Estimates, from a fitted model

For each compound: ML-estimated formation enthalpy [eV per atom]; ML-estimated volume per atom [Å³]; ML-estimated Debye temperature [K]; ML-estimated thermal conductivity [W/(m K)]
V2GeO7 = -2.18 13.29 436 4.2
Ni2FeO = -0.62 10.66 368 17
Rb2NaCeCl6 = -2.44 31.6 194 0.8
Y0.92Mo0.08 = -0.05 31.5 226 1.7
Cs2Zn3O4 = -1.67 17.17 270 1.8
Eu2CuWO6 = -2.67 12.66 342 2.8
SN3 = 0.68 14.93 225 4.7
FeSb = -0.08 17.70 315 5.6
CrSr5S8 = -1.88 24.6 268 1.0
SrNi2 = -0.09 17.09 250 19
Sr2AlGeN3 = -0.99 16.24 411 2.3
Mo0.85Re0.15O2 = -1.97 10.91 551 10
Ge0.87Si0.13O2 = -2.10 12.80 415 6.8
KMgI3 = -1.46 37.0 138 0.58
Ce2Mg7Ni4 = -0.24 19.75 305 17
Sr2CrO5 = -2.67 15.36 346 2.2